Estimates for ideal, clean interfaces

I41/amd YSi2(103) on Pnnm CuSe2(001) by ML-estimated r²SCAN+rVV10 → ideal work of separation 1.42 J/m2
Cu(100) [Fm-3m]/NbIr(100) [P4/mmm] interface by ML-estimated r²SCAN+rVV10 → ideal work of separation 3.79 J/m2
NbB(010) [Cmcm]/K(110) [Im-3m] interface by ML-estimated r²SCAN+rVV10 → ideal work of separation 0.75 J/m2
Sb2Te(0001) [P-3m1]/AgGaTe2(110) [I-42d] interface by ML-estimated r²SCAN+rVV10 (remark: this method failed a lab check: work of separation) → ideal work of separation 0.23 J/m2
Co2Si(100) [Pnma]/ScSi(010) [Cmcm] interface by ML-estimated r²SCAN+rVV10 → ideal work of separation 4.16 J/m2
Cmcm ZrSi2(021) on P63/mmc Sr(10-10) by ML-estimated r²SCAN+rVV10 → ideal work of separation 1.94 J/m2
Ni3Si(110) [Pm-3m]/CuRhO2(11-20) [R-3m] interface by ML-estimated r²SCAN+rVV10 (remark: this method failed a lab check: work of separation) → ideal work of separation 3.03 J/m2
Fd-3m Ge(100) on Fd-3m Si(110) by ML-estimated r²SCAN+rVV10 → ideal work of separation 2.06 J/m2
Co2Al9(101) [P21/c]/TaSe3(10-1) [P21/m] interface by ML-estimated r²SCAN+rVV10 → ideal work of separation 0.88 J/m2
I4/m Nb5Se4(100) on Pm-3m HfIr3(110) by ML-estimated r²SCAN+rVV10 → ideal work of separation 2.79 J/m2
R-3m MoB2(10-11) on I4/mmm MoSi2(001) by ML-estimated r²SCAN+rVV10 → ideal work of separation 3.86 J/m2
Pm-3m HfRu(110) on Amm2 BaTiO3(010) by ML-estimated r²SCAN+rVV10 (remark: this method failed a lab check: work of separation) → ideal work of separation 2.26 J/m2
Al(111) [Fm-3m]/GaP(111)A [F-43m] interface by ML-estimated r²SCAN+rVV10 (remark: this method failed a lab check: work of separation) → ideal work of separation 1.54 J/m2
CuSbS2(001) [Pnma]/ZnS(10-10) [P63mc] interface by ML-estimated r²SCAN+rVV10 → ideal work of separation 0.6 J/m2
SrCaSi(100) [Pnma]/AlTaO4(010) [Pbcn] interface by ML-estimated r²SCAN+rVV10 → ideal work of separation 1.35 J/m2
Pm-3m CuAu3(110) on P-3m1 CaI2(0001) by ML-estimated r²SCAN+rVV10 (remark: this method failed a lab check: work of separation) → ideal work of separation 0.41 J/m2
ThSe(100) [Fm-3m]/LuMg(100) [Pm-3m] interface by ML-estimated r²SCAN+rVV10 → ideal work of separation 1.53 J/m2
Nb2C(201) [Pnma]/VB(010) [Cmcm] interface by ML-estimated r²SCAN+rVV10 → ideal work of separation 5.79 J/m2
TbZn(100) [Pm-3m]/MoTe2(0001) [P63/mmc] interface by ML-estimated r²SCAN+rVV10 (remark: this method failed a lab check: work of separation) → ideal work of separation 1.66 J/m2
DyH2(111) [Fm-3m]/Zr2Ni(101) [I4/mcm] interface by ML-estimated r²SCAN+rVV10 → ideal work of separation 2.06 J/m2
BiI3(0001) [R-3]/Ca2PI(0001) [R-3m] interface by ML-estimated r²SCAN+rVV10 → ideal work of separation 0.14 J/m2
Sm(0001) [P63/mmc]/YGe(010) [Cmcm] interface by ML-estimated r²SCAN+rVV10 → ideal work of separation 2.25 J/m2
PbTi3O7(100) [P21/m]/LaAlO3(10-14) [R-3c] interface by ML-estimated r²SCAN+rVV10 → ideal work of separation 1.1 J/m2
Au(110) [Fm-3m]/SrMg2Bi2(0001) [P-3m1] interface by ML-estimated r²SCAN+rVV10 (remark: this method failed a lab check: work of separation) → ideal work of separation 1.87 J/m2